## spinel MgCo₂O₄
ML-r2SCAN, quasi-harmonic to first order results
average linear CTE at 300 K (r2SCAN): 4.7 10⁻⁶/K

## BaSc8C4 (P21/m)
ML-r²SCAN results
modulus of elasticity in shear: 31.9 GPa

## Rb2ZnHfO2F4 (P4/mmm), (001) surface
ML-r²SCAN results
surface energy γ: 0.42 J/m2

## bilayer of YI₃
ML-r2SCAN+rVV10 results
remark: this method failed a lab check
work of adhesion: 0.171 J/m2